Estimates for ideal, clean interfaces

With ML-r2SCAN+rVV10, we obtain for tetragonal Ta2Ni(211) on top of MAX-phase Zr2InN(10-10) a work of separation of 2.7 J/m². Calculations on tetragonal Hf2Ge(101) on top of oP10-CrB4(100) with ML-r2SCAN+rVV10 yield a work of separation of 4.2 J/m². With ML-r2SCAN+rVV10, we obtain for hexagonal NbSe2(0001) on top of hexagonal BeO(0001)B (remark: this method failed a lab check: work of separation) a work of separation of 0.5 J/m². With ML-r2SCAN+rVV10, we obtain for orthorhombic SrCO3(101) on top of cubic LaN(100) a work of separation of 0.7 J/m². Calculations on orthorhombic SrSn(001) on top of α-BiNbO4(100) with ML-r2SCAN+rVV10 (remark: this method failed a lab check: work of separation) yield a work of separation of 1.4 J/m². Calculations on P-31m Ta2N(11-2-1) on Cmc21 Mg2PN3(100) with ML-r2SCAN+rVV10 (remark: this method failed a lab check: work of separation) yield a work of separation of 1.5 J/m². With ML-r2SCAN+rVV10, we obtain for cubic ScAl3(100) on top of rock-salt MgO(100) (remark: this method failed a lab check: work of separation) a work of separation of 1 J/m². Calculations on tetragonal CuAl2(101) on top of β′-TaRu(101) with ML-r2SCAN+rVV10 yield a work of separation of 3.8 J/m². With ML-r2SCAN+rVV10, we obtain for CsCl-type NdZn(100) on top of rhombohedral Al2O3(11-23) (remark: this method failed a lab check: work of separation) a work of separation of 2.3 J/m². With ML-r2SCAN+rVV10, we obtain for B-type pentoxide-type Ta2O5(111) with a TiN(001) overlayer (remark: this method failed a lab check: a work of adhesion's change between two substrates) a work of separation of 1.1 J/m². With ML-r2SCAN+rVV10, we obtain for hexagonal Pd2Si(11-21) on top of tetragonal MoO2(100) a work of separation of 1.5 J/m². Calculations on rhombohedral LaSb5O12(10-14) on top of tetragonal ZrO2(100) with ML-r2SCAN+rVV10 yield a work of separation of 1.5 J/m². Calculations on monoclinic BiO2(100) on top of kesterite Cu2ZnSnS4(100) with ML-r2SCAN+rVV10 yield a work of separation of 0.3 J/m². Calculations on B2 TiRe(110) on top of tetragonal InGaSb2(001) [zincblende (100)] with ML-r2SCAN+rVV10 (remark: this method failed a lab check: work of separation) yield a work of separation of 2.8 J/m². With ML-r2SCAN+rVV10, we obtain for tetragonal Y2BiO2(101) on top of cubic Sc4C3(100) (remark: this method failed a lab check: work of separation) a work of separation of 1.8 J/m². Calculations on R3m InSe(0001) on F-43m BeTe(110) with ML-r2SCAN+rVV10 yield a work of separation of 0.2 J/m². Calculations on P63/mmc Hf(0001) on P63/mmc RhTe(10-11) with ML-r2SCAN+rVV10 yield a work of separation of 3.7 J/m². Calculations on P63/mmc Mg(0001) on Fd-3m HfW2(111) with ML-r2SCAN+rVV10 yield a work of separation of 3.7 J/m². With ML-r2SCAN+rVV10, we obtain for Pbcn W2C(010) on Pm-3m Cu3Au(111) a work of separation of 3.8 J/m². Calculations on tetragonal TiSb2(110) on top of tetragonal CuAu(001) with ML-r2SCAN+rVV10 yield a work of separation of 2.6 J/m². With ML-r2SCAN+rVV10, we obtain for hexagonal Be(10-11) on top of hexagonal Mg(10-10) a work of separation of 1.8 J/m². With ML-r2SCAN+rVV10, we obtain for monoclinic Te2O5(100) on top of rhombohedral Sb2TeSe2(0001) a work of separation of 0.3 J/m². With ML-r2SCAN+rVV10, we obtain for rock salt-type TiC(110) with a Pb(001) overlayer (remark: this method has passed no lab check, and failed one on pairs that react) a work of separation of 1.9 J/m². Calculations on cementite-type Cr3C(001) on top of fcc Rh(111) with ML-r2SCAN+rVV10 yield a work of separation of 6 J/m².